Machine-learning estimates, not calculations

## wurtzite ZnO (P63mc), complex of the In_Zn substitutional defect and an extra K atom between lattice sites at nearest-neighbour separation
ML-estimated HSE06 results
binding energy of the +2 complex: -0.48 eV

## wurtzite AlN (P63mc), nearest-neighbor pair of a manganese atom occupying an aluminum site and a gallium atom occupying a nitrogen site
estimated HSE06 results
remark: shallow levels aren't counted
CBM-referenced depth of ε(-2/-3): 0.26 eV

## beta-Ga2O3 (C2/m), Sc at a Ga site paired with Si at an O site
ML-predicted HSE06 results
remark: shallow levels aren't counted
transition level above valence band (+4/+2): 2.13 eV

## zinc-blende GaSb, Be_Ga-Fe_Ga pair
ML-predicted HSE06 results
binding energy in the neutral charge state: -0.09 eV

## polar orthorhombic HfO2, nearest-neighbour configuration of the Hf monovacancy and As on the Hf sublattice
estimated HSE06 results
remark: shallow levels aren't counted
position of the -1/-3 level above the VBM: 1.76 eV

## zinc-blende InP (F-43m), S on P's site next to interstitial Be
ML-HSE06 results
remark: shallow levels aren't counted
charge transition level (+3/+1) below the conduction band minimum: 0.57 eV

## wurtzite BeO, complex of B in place of one Be atom and interstitial Cr
ML-HSE06 results
remark: shallow levels aren't counted
thermodynamic charge transition level (-3/-4) from the valence band: 9.43 eV

## alpha-quartz SiO2, Ge on Si's site next to Se on O's site
ML-estimated HSE06 results
binding energy (positive if they attract) (Ge_Si(0) + Se_O(+2) + h⁺ → Ge_Si–Se_O(+3)): 0.99 eV

## silicon, As_Si–V_Si complex in the +1 charge state
ML-estimated r2SCAN results
rate-limiting migration barrier: 1.07 eV

## fluorite CaF2, complex of N on the F sublattice and a single Y atom replacing Ca at nearest-neighbour separation
ML-predicted HSE06 results
fixed-charge binding energy for N_F(-1) + Y_Ca(+1) → N_F–Y_Ca(0): 1 eV

## α-Al2O3, Fe_i in charge state 0
estimated r2SCAN results
migration enthalpy: 2.2 eV

## antiferrodistortive strontium titanate, vanadium at an interstitial site neighboring a Si-on-O substitution
surrogate hybrid DFT (HSE06) results
binding energy (positive if they attract) (Si_O(+6) + vanadium_i(+2) → Si_O–vanadium_i(+8)): -0.28 eV

## zinc-blende ZnTe, vanadium hopping between interstitial positions, neutral charge state
estimated r2SCAN results
migration barrier: 0.97 eV

## tetragonal SnO, 1NN complex of an interstitial H atom with substitutional N on the O site
ML-estimated HSE06 results
binding energy with the Fermi level at the conduction band's bottom: 1 eV

## rhombohedral LaAlO3, B_La substitution paired with a hydrogen interstitial
estimated HSE06 results
complex binding energy for total charge +2: 1.08 eV

## 4H-SiC, Al on Si's site next to Sc on C's site
ML-estimated HSE06 results
remark: shallow levels aren't counted
transition level for +1/0 relative to the VBM: 1.11 eV

## cubic BN, Mn_B-Li_i pair
estimated HSE06 results
binding energy in the neutral charge state: 4.34 eV

## monoclinic ZrO2, substitutional Zn on the Zr site in the first coordination shell of substitutional Cu on the Zr site
surrogate HSE06 results
binding energy (positive if they attract) (Cu_Zr(-2) + Zn_Zr(-2) → Cu_Zr–Zn_Zr(-4)): -0.19 eV

## zinc-blende ZnSe, complex of W on the Zn site and a vacant Zn site
estimated HSE06 results
binding energy evaluated at mid-gap: 1.48 eV

## hafnon, HfSiO4, substitutional Sr on the Hf sublattice beside N substituting for O
estimated HSE06 results
remark: shallow levels aren't counted
CBM-referenced depth of ε(+2/+1): 5.68 eV

## Hf0.5Zr0.5O2 in hafnia's polar orthorhombic form, with Hf and Zr in alternate (001) planes, Mg at a site normally held by Zr directly beside one Re atom in place of a host Zr atom
surrogate HSE06 results
binding energy of the -5 complex: -0.66 eV

## orthorhombic Si2N2O, substitutional O on the N sublattice paired with Zr replacing a Si atom
ML-HSE06 results
remark: shallow levels aren't counted
+1/-1 thermodynamic level (from VBM): 4.18 eV

## wurtzite GaN (P63mc), Cl_i-Cu_i complex
ML-predicted HSE06 results
binding energy (attraction positive) for Cl_i(+1) + Cu_i(+1) → Cl_i–Cu_i(+2): 0.06 eV

## zinc-blende ZnS (F-43m), vacancy of Zn next to interstitial Mn
ML-HSE06 results
binding energy in the neutral charge state: 4.89 eV